Machine-learning estimates, not calculations

Q: What does surrogate HSE06 give for vacancy-mediated Se_O (V_O partner) in the 0 charge state in HfO2 in Pca21 (polar orthorhombic)?
A: The migration enthalpy is 3.06 eV.